Neural-network predictions for real and hypothetical materials (not simulated directly).

According to ML-DFT-HSE06, Te₄CuAu [Cm, No. 8] has an estimated energy band gap of 0.00 eV.
According to ML-DFT-HSE06, YCu₂P₂ (yttrium copper phosphide) [P-3m1, No. 164] has an estimated energy band gap of 0.00 eV.
According to ML-DFT-HSE06, C11H9BrO4 [P21] has an estimated energy band gap of 3.98 eV.
At the ML-DFT-HSE06 level, CoPd₂HfO₆ (cobalt palladium hafnium oxide) [P-1, No. 2] shows an estimated energy band gap of 1.09 eV.
According to ML-DFT-HSE06, BaMg₁₅C₈ (barium magnesium carbide) [F-43m, No. 216] has an estimated energy band gap of 1.09 eV.
According to ML-DFT-HSE06, Ag₄SSe₂ [C2/m, No. 12] has an estimated energy band gap of 0.00 eV.
According to ML-DFT-HSE06, ZrSe2O8 [P2] has an estimated energy band gap of 5.38 eV.
According to ML-DFT-HSE06, Ac2BiV2O8(AsO4) [C2/c] has an estimated energy band gap of 4.50 eV.
At the ML-DFT-HSE06 level, Zr₁₁O₄N₁₆ [Cm, No. 8] shows an estimated energy band gap of 2.27 eV.
According to ML-DFT-HSE06, Rh₁₀H₁₄MnO₉ [P-1, No. 2] has an estimated energy band gap of 1.94 eV.
According to ML-DFT-HSE06, MgMnTiS₄ (magnesium manganese titanium sulfide) [I-4m2, No. 119] has an estimated energy band gap of 0.88 eV.
According to ML-DFT-HSE06, CaAg₂Ge₄Se₃S₄ [Cc, No. 9] has an estimated energy band gap of 1.96 eV.